| crystal | space group | theory | maximum IR mode intensity [km/mol] |
|---|---|---|---|
| ZrPtO$_4$ | No. 18 | ML-r²SCAN | 1019 |
| NaMgBO$_3$ | No. 12 | ML-r²SCAN+rVV10 and r²SCAN | 1060 |
| HfTiO$_4$ | No. 18 | ML-r²SCAN | 1556 |
| C$_{14}$H$_{14}$CoGe$_2$O$_8$ | No. 2 | ML-r²SCAN+rVV10 and HSE06 | 2647 |
| Mg$_5$Ge$_2$O$_8$F$_2$ | No. 146 | ML-r²SCAN | 1455 |
| SnCuSi$_4$O$_{10}$ | No. 130 | ML-r²SCAN and HSE06 | 2975 |
| NaBa$_4$CuS$_4$(CS$_3$)$_2$ | No. 121 | ML-r²SCAN | 1467 |
| PdSn$_2$F$_6$ | No. 14 | ML-r²SCAN | 526 |
| Ba$_2$LaInO$_5$ | No. 36 | ML-r²SCAN | 1129 |
| Na$_7$NbO$_6$ | No. 146 | ML-r²SCAN | 1776 |
| Zn$_4$Se$_3$Te | No. 215 | ML-r²SCAN | 835 |
| Gd2CdSe4 | Cc | ML-r²SCAN | 297 |
| BiAsSe3 | I41/a | ML-r²SCAN+rVV10 and r²SCAN | 762 |
| RbSm$_2$AgS$_4$ | No. 63 | ML-r²SCAN | 978 |
| Ca$_3$As$_2$ | No. 12 | ML-r²SCAN+rVV10 and r²SCAN | 295 |
| K$_2$Li$_2$GeO$_4$ | No. 2 | ML-r²SCAN | 511 |
| B4 Cu1 Na6 O10 | P-1 | ML-r²SCAN and HSE06 | 3111 |
| MgPdPt2O6 | Cmmm | ML-r²SCAN | 1473 |
| Ca6MgZn2Ge3Te12 | P-1 | ML-r²SCAN+rVV10 and r²SCAN | 920 |
| Gd2Sr2SiO7 | P-421m | ML-r²SCAN | 1377 |
| CaTbFe$_3$SiO$_8$ | No. 107 | ML-r²SCAN+U and HSE06 | 2043 |
| K4GeO4 | P-1 | ML-r²SCAN | 508 |
| La$_2$AgInS$_5$ | No. 139 | ML-r²SCAN | 1215 |
| Mn$_2$FePO$_6$ | No. 146 | ML-r²SCAN+U and HSE06 | 2545 |
| Mn$_2$TeS | No. 31 | ML-r²SCAN | 252 |
| Li$_2$SnSi$_3$O$_9$ | No. 176 | ML-r²SCAN | 2549 |
| La4As2Se9 | Pnma | ML-r²SCAN+rVV10 and r²SCAN | 756 |
| BaCa$_6$O(PO$_4$)$_4$ | No. 166 | ML-r²SCAN | 4046 |
| CsCaYZnS$_4$ | No. 194 | ML-r²SCAN+rVV10 and r²SCAN | 1179 |
| KBO$_2$ | No. 57 | ML-r²SCAN | 931 |
| Cu2SiS3 | Cc | ML-r²SCAN+rVV10 and r²SCAN | 464 |
| ZnV3O7 | P-1 | ML-r²SCAN+U and HSE06 | 2319 |